Surrogate-model predictions

{"formula": "tetragonal WSi2(001) deposited on tetragonal ZrS(001)", "xc": "ML-estimated r2SCAN+rVV10", "work of separation [J/m²]": 1.61}
{"formula": "rhombohedral Bi3Se4(0001) deposited on trigonal MgBe2N2(0001)", "xc": "ML-estimated r2SCAN+rVV10", "remark": "this method failed a lab check: work of separation", "work of separation [J/m²]": 0.29}
{"formula": "film of Cd(0001) on Hf-terminated SrHfO3(010) (orthorhombic perovskite structure)", "xc": "ML-estimated r2SCAN+rVV10", "remark": "this method failed a lab check: a work of adhesion's change between two substrates", "work of separation [J/m²]": 0.68}
{"formula": "rock-salt PaN(111) deposited on orthorhombic KAuO2(001)", "xc": "ML-estimated r2SCAN+rVV10", "remark": "this method failed a lab check: work of separation", "work of separation [J/m²]": 0.63}
{"formula": "film of Al(111) on Ni2Si(210) (Co2Si structure)", "xc": "ML-estimated r2SCAN+rVV10", "remark": "this method has passed no lab check, and failed one on pairs that react", "work of separation [J/m²]": 2.98}
{"formula": "pyrite-type PtAs2(100) deposited on cubic SrTiO3(100)", "xc": "ML-estimated r2SCAN+rVV10", "work of separation [J/m²]": 0.74}
{"formula": "tetragonal V5Si3(110) deposited on bcc Nb(111)", "xc": "ML-estimated r2SCAN+rVV10", "work of separation [J/m²]": 4.5}
{"formula": "tetragonal Mo3B2(100) deposited on bcc Na(100)", "xc": "ML-estimated r2SCAN+rVV10", "work of separation [J/m²]": 1.6}
{"formula": "hexagonal TaS2(0001) deposited on tetragonal Cu2CdSiTe4(001)", "xc": "ML-estimated r2SCAN+rVV10", "remark": "this method failed a lab check: work of separation", "work of separation [J/m²]": 0.48}
{"formula": "Fm-3m PtSn2(111) on Fm-3m NaCl(110)", "xc": "ML-estimated r2SCAN+rVV10", "remark": "this method failed a lab check: work of separation", "work of separation [J/m²]": 0.34}
{"formula": "orthorhombic CrB(010) deposited on hexagonal YCu5(10-10)", "xc": "ML-estimated r2SCAN+rVV10", "work of separation [J/m²]": 3.39}
{"formula": "cubic LaRh2(111) deposited on cubic SiC2N4(100)", "xc": "ML-estimated r2SCAN+rVV10", "remark": "this method failed a lab check: work of separation", "work of separation [J/m²]": 1.12}